All values below are estimates from a machine-learned model of what the named method would give, not calculations or measurements. Some random noise has been added.

What does estimated r2SCAN give for the segregation energy (minimum dopant energy over interface sites minus its energy within the semiconductor) of the Cl_i defect sitting between the PtGe2 film and the Si(110) surface (remark: an idealized interface)? -4.02 eV.
Checked the estimated r2SCAN segregation energy per atom (most stable interface position minus a position inside the semiconductor) for a single Te atom replacing Si at the interface of Si(001) with an overlayer of CaPb3 (remark: an idealized interface) and got about -2.25 eV.
If you need the segregation energy (negative when the best interface site is more stable than a site inside the semiconductor) for an extra Au atom between lattice sites at the junction of Ni4B3 and Si(001) (remark: an idealized interface), estimated r2SCAN gives -2.7 eV.
The estimated r2SCAN functional places the segregation energy (minimum dopant energy over interface sites minus its energy within the semiconductor) for P at a site normally held by Si at the junction of PdCu3 and Si(111) (remark: an idealized interface) at -0.97 eV.
Result for C substituting for Si placed at the Pt2Ge-on-Si(001) interface (remark: an idealized interface), estimated r2SCAN level, dopant segregation energy (best interface site relative to the semiconductor interior, negative if the interface is preferred): -0.68 eV.
The best-site segregation energy (interface minus semiconductor interior) that estimated r2SCAN assigns to an extra Au atom between lattice sites in the interfacial region of Zr3Cu4Si2/Si(110) (remark: an idealized interface) is about -2.3 eV.
Method: estimated r2SCAN; property: interface segregation energy (lowest-energy interface site minus semiconductor bulk site); structure: B on the Si sublattice where HfSi (FeB type) meets SiGe(110) (remark: an idealized interface); value: -1.15 eV.
The estimated r2SCAN value of the minimum segregation energy (interface minus semiconductor interior, at the most favourable site) for the RhGe (MnP type)/SiGe(110) interface with one N atom in an interstitial position (remark: an idealized interface) is -1.71 eV.
Note on NbNi3 on Si(001) with B at a site normally held by Si at the interface (remark: an idealized interface): bulk-to-interface segregation energy with estimated r2SCAN is about -0.7 eV.
For reference, the estimated r2SCAN interfacial segregation energy (energy at the preferred interface site, taking the semiconductor interior as zero) for HfGe2 on Si(001) with one Ti atom in an interstitial position at the interface (remark: an idealized interface) is -1.3 eV.
Next is one Ni atom in an interstitial position at the boundary between Si(001) and a film of Pt2Sn3 (remark: an idealized interface), where estimated r2SCAN puts the segregation energy at -1.0 eV.
Within the estimated r2SCAN approximation, the dopant segregation energy (best interface site relative to the semiconductor interior, negative if the interface is preferred) for a substitutional Te atom sitting between the amorphous PrYO3 film and the Ge(001) surface (remark: an idealized interface; a learned potential made the glass) takes the value -3.5 eV.
Property: segregation energy (energy change on moving the dopant from inside the semiconductor to its most stable interface site); system: the Al interstitial at the Gd3Si5 (AlB2 type with ordered vacancies)/Si(110) interface (remark: an idealized interface); estimated r2SCAN value: about -2.9 eV.
At the estimated r2SCAN level, the solute segregation energy (energy with the dopant at its preferred interface site less that with it in the semiconductor) for a substitutional Bi atom at the buried interface of amorphous Hf0.7Ga0.3O1.85-covered SiGe3(001) (remark: an idealized interface; a learned potential made the glass) is about -0.4 eV.
Turning to a single H interstitial at the Bi (arsenic type)/Ge(001) interface (remark: an idealized interface), the estimated r2SCAN segregation energy (energy change on moving the dopant from inside the semiconductor to its most stable interface site) amounts to -0.8 eV.
The estimated r2SCAN functional places the segregation energy (negative when the best interface site is more stable than a site inside the semiconductor) for the Zr_i defect at an interface site in the Zr3In (relaxed from COD 1539279)/Si(001) stack (remark: an idealized interface) at -2.8 eV.
In the estimated r2SCAN description of an interstitial W atom at the junction of WGe2 and Si(001) (remark: an idealized interface), the bulk-to-interface transfer energy (dopant energy at the best interface site minus that in the semiconductor) is -2.5 eV.
